A fitted model's guesses for possibly hypothetical materials

With ML-r2SCAN, we obtain for the (110) facet of Mg3PdSr in I4mm a surface energy of 0.75 J/m².
Calculations on the (102) facet of NbO6TiY in P-421m with ML-r2SCAN yield a surface energy of 1.03 J/m².
With ML-r2SCAN, we obtain for the (101) facet of B15Mg4Ti3Y2 in C2/m a surface energy of 2.20 J/m².
Calculations on the (103) surface of FeCo2Au3 in P212121 with ML-r2SCAN yield a surface energy of 1.25 J/m².
Calculations on the (301) surface of Y4SSe5 in I4/m with ML-r2SCAN yield a surface energy of 0.52 J/m².
Calculations on the (10-10) surface of LiMgZn2AlSe5 in P3m1 with ML-r2SCAN+rVV10 yield a surface energy of 0.52 J/m².
With ML-r2SCAN, we obtain for the (021) facet of AuN4ScY2 in Cmmm a surface energy of 1.06 J/m².
Calculations on the (100) facet of GeIr2O7 in P2/m with ML-r2SCAN yield a surface energy of 1.09 J/m².
Calculations on the (131) facet of CIrZr3 in Cmcm with ML-r2SCAN yield a surface energy of 1.95 J/m².
Calculations on the (10-10) facet of CoNi6 in R-3m with ML-r2SCAN yield a surface energy of 2.49 J/m².
Calculations on the (010) facet of Be2(BO3)(OH)·H2O in P1 with ML-r2SCAN yield a surface energy of 0.51 J/m².
Calculations on the (010) surface of AgMg2GaS4 in Pmn21 with ML-r2SCAN yield a surface energy of 0.47 J/m².
With ML-r2SCAN, we obtain for the (11-2) facet of AlGa2O4 in C2/m a surface energy of 1.05 J/m².
With ML-r2SCAN, we obtain for the (100) facet of Ga2Si2Sr in Pnma a surface energy of 0.80 J/m².
Calculations on the (110) facet of C6Ti5W in C2/m with ML-r2SCAN yield a surface energy of 3.44 J/m².
With ML-r2SCAN, we obtain for the (100) surface of Si3Sn2GeSe10 in Fdd2 a surface energy of 0.15 J/m².
Calculations on the (116) surface of BaMg2Si2 in I4/mmm with ML-r2SCAN yield a surface energy of 0.80 J/m².
With ML-r2SCAN+rVV10, we obtain for the (111) facet of Ba2O6SiTi in Fm-3m a surface energy of 1.14 J/m².
Calculations on the (10-16) facet of BiLa2Y in P63/mmc with ML-r2SCAN yield a surface energy of 0.78 J/m².
With ML-r2SCAN, we obtain for the (211) surface of ZrPt5Be in P4/mmm a surface energy of 2.12 J/m².
Calculations on the (011) surface of Bi2Ir2O7 in Imma with ML-r2SCAN yield a surface energy of 1.07 J/m².
With ML-r2SCAN, we obtain for the (100) facet of Br2Hg in Fd-3m a surface energy of 0.08 J/m².
With ML-r2SCAN, we obtain for the (110) facet of Ga7In24N32Tl in Cm a surface energy of 1.50 J/m².
Calculations on the (01-15) facet of CuSc3V8 in R3m with ML-r2SCAN yield a surface energy of 1.85 J/m².